# ML estimates for possibly hypothetical materials (not calculations)

Rb3K3HgF8 [R-3m, rhombohedral]
functional: ML-r²SCAN
vib. free energy (1000 K): -425 meV atom⁻¹